# Estimates from a network trained on simulations for real and hypothetical materials

compound  space group  case  functional  result
Fe1 O4 Zr2  Cm  at 300 K  ML-r2SCAN  ω at 90% κph accumulation 159 cm⁻¹
Cs1 O3 Pa1  Fd-3m  at 300 K  ML-r2SCAN  median relaxation time of heat-carrying phonons 3.99 ps